Estimated by a model fitted to DFT

Pb (001) on top of VN (001); estimated r2SCAN+rVV10 (remark: this method has passed no lab check, and failed one on pairs that react); work of separation: 0.82 J/m²
P6422 TaSi2(0001) on P-3m1 SrMg2N2(0001); estimated r2SCAN+rVV10 (remark: this method failed a lab check: work of separation); work of separation: 1.74 J/m²
BaSrTi2O6 (110) (I4mm) [perovskite (100)]/Ba2MgWO6 (100) (Fm-3m) stack; estimated r2SCAN+rVV10; work of separation: 2.94 J/m²
Pd (111) (Fm-3m)/BeTe (110) (F-43m) stack; estimated r2SCAN+rVV10 (remark: this method failed a lab check: work of separation); work of separation: 1.89 J/m²
Pt2Ge3 (100) (Pnma)/SiC (111)A (F-43m) stack; estimated r2SCAN+rVV10 (remark: this method failed a lab check: work of separation); work of separation: 3.64 J/m²
R-3m Sb(0001) on R-3m Bi3Se4(0001); estimated r2SCAN+rVV10; work of separation: 0.39 J/m²
CrB (021) (Cmcm)/ZnGa2O4 (111) (Fd-3m) stack; estimated r2SCAN+rVV10 (remark: this method failed a lab check: work of separation); work of separation: 3.1 J/m²
Cu (111) (Fm-3m)/BN (110) (F-43m) stack; estimated r2SCAN+rVV10 (remark: this method failed a lab check: work of separation); work of separation: 1.18 J/m²
Nb (110) (Im-3m)/AlN (11-20) (P6_3mc) stack; estimated r2SCAN+rVV10 (remark: this method failed a lab check: work of separation); work of separation: 2.49 J/m²
Cmcm InI(010) on Fm-3m PbSe(110); estimated r2SCAN+rVV10; work of separation: 0.44 J/m²
PbBr2 (001) (Pnma)/Al2Ge2O7 (100) (C2/c) stack; estimated r2SCAN+rVV10; work of separation: 0.42 J/m²
Ge2Sb2Te5 (0001) (P-3m1)/LaCuO2 (01-12) (R-3m) stack; estimated r2SCAN+rVV10; work of separation: 0.42 J/m²